Output of a DFT surrogate:

ML-r²SCAN with hybrid band edges gives an amorphous Ga2Zr2O7 gate dielectric on 1L WS2 (remark: a learned potential made the glass; this method failed a lab check) a conduction band offset (insulator relative to the semiconductor) of 1.09 eV.
ML-HSE06 with spin–orbit coupling gives the Zn0.75Cd0.25S0.75Te0.25/Si1−xGex (x = 0.875) interface, strained to GaAs (001) (remark: this method failed a lab check) a CBM of the second layer relative to the first layer of 0.09 eV.